A fitted model's guesses for possibly hypothetical materials (not simulated directly):

crystal	space group	case	functional	remark	result
MnAl2B (0 1 0)	Cmcm, No. 63	-	ML-r2SCAN	-	electron work function 4.18 eV
ZnTaO3F	P-1	Sr on Zn's site	ML-HSE06	further charges may be stable	charge-state transition level (0/+) referenced to the VBM 1.26 eV
a-TiO2–HfO2–ZrO2 (45 mol% TiO2, 31 mol% HfO2, 24 mol% ZrO2)	-	-	ML-r2SCAN	a learned potential made the glass	static dielectric constant ε0 24.3
NaAu3Te2	R-3m, No. 166	-	ML-r2SCAN	without LO-TO splitting	highest phonon wavenumber at q = 0 (without LO–TO splitting) 198 cm-1
Ta (110) on top of Mo2C (101) (ζ-Fe2N structure)	-	-	ML-r2SCAN+rVV10	this method failed a lab check	ideal work of separation (W_sep) 4.95 J/m^2
P-6m2 WN(10-12) on P63/mmc BN(0001)	-	-	ML-r2SCAN+rVV10 with HSE06 band edges	this method failed a lab check	n-type SBH 2.24 eV
GaP/amorphous Ta0.8Si0.2O2.4 interface	-	-	ML-r2SCAN with hybrid band edges	a learned potential made the glass; this method failed a lab check	CBO (Ta0.8Si0.2O2.4 relative to GaP) 0.76 eV
Bi2MnTiO6	P21/c, No. 14	-	ML-r2SCAN+U	-	CBM effective mass 0.97 mₑ
HfNi4 (3 1 0)	I4/m, No. 87	-	ML-r2SCAN	-	electron work function 4.39 eV
amorphous Ge94Zn6 oxide	-	-	ML-r2SCAN	a learned potential made the glass	static dielectric constant ε0 6.02
PdZn on 3C-SiC(110)	-	-	ML-r2SCAN with HSE06 band edges	this method failed a lab check	n-type SBH 0.72 eV
Tl2InCrCl6	R-3, No. 148	-	ML-r2SCAN+U+rVV10	-	formation energy from the elements -1.22 eV/atom